crystal	space group	system	functional	remark	E<sub>CBM</sub> - E(+1/0) [eV]
tetragonal AgBaTeF	P4/nmm	Cd<sub>Ag</sub>	ML-r2SCAN+rVV10 with HSE06 band edges	further charges may be stable	0.60